Surrogate-model predictions

Q: What does estimated HSE06 give for As on Ti's site next to interstitial Mn in anatase TiO2 (I41/amd)?
A: The binding energy (positive if they attract) (As_Ti(+1) + Mn_i(+1) → As_Ti–Mn_i(+2)) is 0.39 eV.

Task: estimate the ML-estimated HSE06 result for Ag on Si's site next to interstitial Fe in diamond cubic Si (Fd-3m).
Answer: binding energy (positive if they attract) (Ag_Si(0) + Fe_i(0) → Ag_Si–Fe_i(0)) 1.07 eV